Estimates, from a fitted model

# ML-estimated fundamental band gap [eV]; ML-estimated energy of formation [eV/atom]; ML-estimated low-frequency dielectric constant
Cs₃Sm(NbS₄)₂: 2.3 -1.53 13.0
Sc₄SiSe₈: 1.4 -1.57 16.0
CsYbCdS3: 2.7 -1.63 11.0
KBi(SO₄)₂: 4.1 -1.67 18.2
Y₃AlS₆: 3.1 -2.13 12.5
rhombohedral Bi₁.₆₅Sb₀.₃₅Te₁.₇Se₁.₃ (R3̄m): 0.22 -0.21 131
Sm₂CoCuO₆: 0.8 -2.48 21.2
Zn2CoHgSb2Se7: 1.2 -0.43 19.9
KGe₂CuSe₄: 1.5 -0.55 13.3
K₂Hg₃Se₄: 1.9 -0.67 14.8
AsAlO₃: 4.9 -2.40 7.4
Cs₄AlS₂: 2.0 -1.01 9.1
Ni3.95Mg0.05Nb2O9: 2.9 -2.04 14.0
Mg₂Ge₀.₅Si₀.₅: 0.75 -0.30 20.9
CuNi(CO)₄: 2.4 -0.61 4.72
La₁.₅Bi₀.₅ZrS₅: 1.4 -1.91 34.7
ErSrCrO4: 3.1 -3.23 16.0
LiK₃TiSe₄: 2.4 -1.41 7.4
NdAsS₄: 2.4 -1.06 12.1
AlSiAgSe₄: 2.9 -0.68 8.8
Li₂MgGe₀.₉₅Sn₀.₀₅: 0.8 -0.42 21.0
Ag₂ZnGeSe₄: 1.6 -0.39 10.2
Cs₀.₀₂Rb₀.₉₈F: 10.1 -2.88 6.2
Sr₆As₇: 0.8 -1.16 12.5
Cu₂Zn₀.₂₁Cd₀.₇₉SnS₄: 1.4 -0.54 11.0
AgInSeO: 1.2 -0.85 26.3
LiGaTe1.75O0.25: 1.7 -0.86 10.8
GaBi₀.₂As₀.₈: 0.50 -0.31 16.0
CuH8I2O4: 2.4 -0.83 5.6
tetragonal Ag₂BeSiS₃.₂Se₀.₈ (I4̄): 3.3 -0.64 8.5
Cs₃Bi₁.₇As₀.₃Br₉: 2.5 -1.33 12.1
La₁.₉₉Nd₀.₀₁TeO₆: 4.3 -2.82 15.3